Machine-learning estimates, not calculations

tetragonal CoPt(101) on trigonal Co2AlSi2(11-20) | ML-predicted r2SCAN+rVV10 | work of separation: 3.7 J/m²
trigonal SiTe2(01-11) on cubic SrS(100) | ML-predicted r2SCAN+rVV10 (remark: this method failed a lab check: work of separation) | work of separation: 0.3 J/m²
orthorhombic NbB(001) on hexagonal La10Si8O3(10-10) | ML-predicted r2SCAN+rVV10 | work of separation: 2.83 J/m²
orthorhombic RuP2(101) on orthorhombic Ba2PdF6(100) | ML-predicted r2SCAN+rVV10 | work of separation: 1.07 J/m²
cubic Co2MnGa(100) on rhombohedral SmSI(0001) | ML-predicted r2SCAN+rVV10 (remark: this method failed a lab check: work of separation) | work of separation: 0.64 J/m²
Im-3m Li(100) on P63/mmc BaNiO3(11-20) | ML-predicted r2SCAN+rVV10 (remark: this method failed a lab check: work of separation) | work of separation: 2.29 J/m²
R-3m KNdTe2(0001) on P-3m1 CaMg2Bi2(0001) | ML-predicted r2SCAN+rVV10 | work of separation: 0.44 J/m²
hexagonal Ru(0001) on cubic ScSb(100) | ML-predicted r2SCAN+rVV10 | work of separation: 2.73 J/m²
Fd-3m LuRh2(100) on Pm-3m ThTe(100) | ML-predicted r2SCAN+rVV10 | work of separation: 4.58 J/m²
rhombohedral Y2C(0001) on tetragonal NbTe4(100) | ML-predicted r2SCAN+rVV10 | work of separation: 2.2 J/m²
cubic GaN(110) on hexagonal CaP(10-10) | ML-predicted r2SCAN+rVV10 | work of separation: 1.77 J/m²
P4/mmm MnPt(001) on F-43m ZnS(100) | ML-predicted r2SCAN+rVV10 (remark: this method failed a lab check: work of separation) | work of separation: 1.95 J/m²
Ag(001)/NaCl(001) stack | ML-predicted r2SCAN+rVV10 (remark: this method failed a lab check: a work of adhesion's change between two substrates) | work of separation: 0.39 J/m²
rhombohedral Pt2Te3(0001) on cubic Ti2C(111) | ML-predicted r2SCAN+rVV10 | work of separation: 2.61 J/m²
P63/mmc Cr2AlC(10-10) on Pm-3m Ti3AlN(110) | ML-predicted r2SCAN+rVV10 | work of separation: 3.56 J/m²
orthorhombic ZrGe2(010) on rock-salt TbAs(100) | ML-predicted r2SCAN+rVV10 | work of separation: 1.66 J/m²
α-Po(100) on orthorhombic MoP2(010) | ML-predicted r2SCAN+rVV10 | work of separation: 0.85 J/m²
Fm-3m LiI(100) on I4/mmm Sr4P2O(001) | ML-predicted r2SCAN+rVV10 | work of separation: 0.51 J/m²
orthorhombic SrSn(001) on hexagonal Mo2GaC(10-10) | ML-predicted r2SCAN+rVV10 | work of separation: 1.23 J/m²
orthorhombic ScGe(111) on cubic Xe(100) | ML-predicted r2SCAN+rVV10 (remark: this method failed a lab check: work of separation) | work of separation: 0.17 J/m²
C2/m Nb6C5(11-1) on Im-3m Li(100) | ML-predicted r2SCAN+rVV10 | work of separation: 2.45 J/m²
CsCl-type NdHg(100) on trigonal Er2O2Se(0001) | ML-predicted r2SCAN+rVV10 (remark: this method failed a lab check: work of separation) | work of separation: 1.86 J/m²
cubic ZrC(100) on hexagonal Ti5Si3(10-10) | ML-predicted r2SCAN+rVV10 | work of separation: 3.09 J/m²
α-Pt2Si(100) on cubic CsH(100) | ML-predicted r2SCAN+rVV10 (remark: this method failed a lab check: work of separation) | work of separation: 0.99 J/m²
trigonal Ta2C(0001) on tetragonal V5Si3(101) | ML-predicted r2SCAN+rVV10 | work of separation: 4.91 J/m²
Ni(001)/ScB2(10−11) stack | ML-predicted r2SCAN+rVV10 (remark: this method has passed no lab check, and failed one on pairs that react) | work of separation: 4.22 J/m²
PuBr3-type DyCl3(010) on β-PbF2(110) | ML-predicted r2SCAN+rVV10 | work of separation: 0.21 J/m²
Pnma Ru2Si(100) on Fd-3m Si(110) | ML-predicted r2SCAN+rVV10 (remark: this method failed a lab check: work of separation) | work of separation: 4.87 J/m²
P4mm BaTiO3(100) on Fm-3m LiBr(100) | ML-predicted r2SCAN+rVV10 | work of separation: 0.87 J/m²
trigonal Te(10-10) on monoclinic As2Se3(010) | ML-predicted r2SCAN+rVV10 | work of separation: 0.32 J/m²
orthorhombic Bi2SiO5(100) on scheelite-type CaZnF4(001) | ML-predicted r2SCAN+rVV10 | work of separation: 1.69 J/m²
tetragonal Pd4S(001) on cubic Cu3Au(110) | ML-predicted r2SCAN+rVV10 | work of separation: 3.57 J/m²